crystal	theory	remark	result
Si1−xGex (x = 0.5)/Si1−xGex (x = 0.40625) heterostructure, pseudomorphic on Si0.375Ge0.625(001)	ML-HSE06+SOC	this method failed a lab check	ΔEv (Si0.5Ge0.5 relative to Si0.59375Ge0.40625) 0.04 eV
glassy ZrO2/Al2O3-doped HfO2 (12.3 mol% ZrO2 and 11.7 mol% Al2O3)	ML-r2SCAN+rVV10	a learned potential made the glass	mass per unit volume 8.04 g/cm3